Within ML-r2SCAN+rVV10, the (0001) face of La2S3Te3Y2 in #164 is found to have a valence band maximum below the vacuum level of 6.45 eV.
Within ML-r2SCAN+rVV10, Y(0001) deposited on HfSiO4(101) (zircon type) (remark: this method failed a lab check) is found to have a work of separation (WoS) of 2.00 J/m2.
Within ML-r2SCAN+rVV10, ZrC glass (atomic ratio Zr:C = 35:65, 2.724 g/cc) (remark: a learned potential made the glass) is found to have a Young's modulus of 262 GPa.
CuBSe2(101)/RbHoS2(11-20) was studied in ML-r2SCAN+rVV10 with HSE06 band edges (remark: 4f levels left out), where its VBO (CuBSe2 relative to RbHoS2) equals 1.36 eV.
Within an ML model of a learned potential, amorphous Si54Y21Al16Ti9 oxynitride with 30% N is found to have a mass density (ρ) of 3.38 g/cm3.
InSc3Se6 in #146 was studied in ML-r2SCAN and PBEsol+U, where its total (electronic + ionic) dielectric constant equals 24.8.
Within ML-r2SCAN+rVV10 with HSE06 band edges, Ga(010) deposited on CeO2(110) (fluorite type) is found to have an Ec − EF at the interface of 0.75 eV.
Within ML-r2SCAN meta-GGA, Ca6O8Ti in #225 is found to have a bulk modulus B of 114 GPa.
NiGa2 in Immm was studied in ML-r2SCAN, quasi-harmonic to first order, where its average linear CTE at 300 K (r2SCAN) equals 15.1 10⁻⁶/K.
The (001) face of N4TiZr2 in #10 was studied in ML-r2SCAN meta-GGA, where its workfunction equals 5.19 eV.
The (11-20) face of ordered GaSb0.75As0.25 in #186 (from the bulk band edges) was studied in ML-r2SCAN+rVV10, where its valence band maximum below the vacuum level equals 4.63 eV.
BaSr7Ti4Tc4O24 in P4/mmm was studied in ML-r2SCAN meta-GGA, where its shear elastic modulus equals 110 GPa.
Ag6Al2GaIn3Te12 in #82 (at 300 kelvin) was studied in ML-r2SCAN+rVV10, where its κ_lat without phonon-isotope scattering equals 1.02 W m-1 K-1.
Within ML-r2SCAN meta-GGA, CuHf2Te9Tm in #227 is found to have a shear elastic modulus of 17.1 GPa.
Within ML-r2SCAN with HSE06 band edges, NbIr3/Ge(111) (remark: this method failed a lab check) is found to have an Ec − EF at the interface of 0.63 eV.
Si–Ba–Al–O–N glass (32.8 at.% Si, 8.5 at.% Ba, 1.3 at.% Al, 20.1 at.% O and 37.3 at.% N) was studied in ML-r2SCAN meta-GGA (remark: a learned potential made the glass), where its low-frequency dielectric constant equals 9.6.